Estimates, from a fitted model

# ML-estimated a lattice parameter [ångströms]; ML-estimated Debye temperature Θ_D [kelvin]
CeMgNi4 (F-43m) is 6.91, 330
Sn10(PO4)6(OH)2 (P63/m) is 9.90, 260
F12Fe2Na3Rb3 (Ia-3d) is 10.17, 340
BaGaAg (P6/mmm) is 5.937, 170
Ce0.2La0.8Co1.71As2 (I4/mmm) is 4.103, 320
Nb4NiP (P4/mcc) is 6.57, 410
Hg(ScS2)2 (I-4) is 10.29, 250
Ga0.7Ge0.3Mn (Pm-3m) is 4.501, 380
Cu3Ge5P6 (I-43m) is 8.48, 390
AlPdTm (P63/mmc) is 6.91, 250
CuSn3 (P63/mmc) is 6.43, 210
CeAl1.86In0.14Pd2N (I4/mmm) is 5.012, 320
CsFe(SeO4)2 (P-3) is 5.726, 270
Eu3.82Sc0.18I6O (P63mc) is 9.91, 140
GdMgPd4 (F-43m) is 6.73, 260
Cd3Ce (Pm-3m) is 5.580, 190
GeSb6Pt (Im-3) is 8.11, 230
La2Co17 (R-3m) is 7.13, 350
Ga(ClO3)3 (P63) is 7.74, 270
Pr1.6Nd0.4Mn17C1.77 (R-3m) is 8.84, 380
HgS0.7Se0.3 (F-43m) is 6.175, 160
Gd4SiPt (F-43m) is 10.11, 200
SmGaGe (I41md) is 4.154, 350
Mn(CW)2 (P4/mbm) is 5.005, 450